Task: estimate the ML-r²SCAN on a learned potential's paths result for magnesium diffusion via vacancies in Ba3MgGe2 (space group Ibam) (ion charge: 2, path: the easiest).
Answer: migration barrier 1.20 eV

Q: What does ML-HSE06 on a learned potential's paths give for antimony diffusion via vacancies in Be4AlGaSb2Te4 (space group R-3m) (ion charge: 1, path: the easiest)?
A: The migration barrier is 1.92 eV.

Q: What does ML-r²SCAN on a learned potential's paths give for oxygen diffusion via vacancies in rutile RuO2 (path: the easiest)?
A: The migration barrier is 1.85 eV.

Q: What does ML-r²SCAN on a learned potential's paths give for titanium diffusion via vacancies in TiVPd14 (space group P4/mmm) (path: the easiest)?
A: The migration barrier is 1.91 eV.